formula, theory, remark, result
cubic HfO2 (110)/CsF (100) stack, ML-r²SCAN+rVV10 with HSE06 band edges, -, valence band offset of HfO2 with respect to CsF 2.69 eV
a-Al0.56Ta0.44OxNy (N/(N+O) = 0.65), ML-r²SCAN+rVV10, a learned potential made the glass, elastic modulus 169 GPa